The following values are all machine-learning estimates of the named functional's results, rather than calculations or measurements. Some random noise has been added.

Entry for Pt-terminated delafossite-type PtCoO2(0001) covered first with 10.4 atoms/nm² of nitrogen and then with Os(0001) (remark: this method has passed no lab check, and failed one on pairs that react): estimated r2SCAN+rVV10 interfacial work of separation (both surfaces relaxed, impurity retained by the one that binds it more strongly) = 4.2 J/m^2.
For the Bi_Si substitutional defect sitting between the Sc5Si3 (Mn5Si3 type) film and the SiGe(100) surface (remark: an idealized interface), the segregation energy (final minus initial energy as the dopant leaves the semiconductor interior for the best interface site) at the estimated r2SCAN level of theory is -0.9 eV.
Evaluating the pair binding energy (energy cost of separating the pair) for neutral defects for a complex of a zirconium-site vacancy and a tungsten-for-silicon substitution in ZrSiO₄ (I4₁/amd, #141) with estimated HSE06 gives 4.8 eV.
The value we adopt for the estimated HSE06 binding energy (positive if they attract) (between neutral defects) of a substitutional tungsten atom complexed with a substitutional tungsten atom in Ge is 1.6 eV.
If estimated HSE06 is used for Mg replacing Si neighboring a Nb interstitial in 3C-silicon carbide (F-43m, No. 216), the resulting E_b for neutral defects (energy released on pairing) is 4.1 eV.
With estimated HSE06, the Eb (positive means attraction) for neutral defects for a pair made of Ta replacing Ce and Zr replacing Ce in fluorite CeO2 is 0.82 eV.
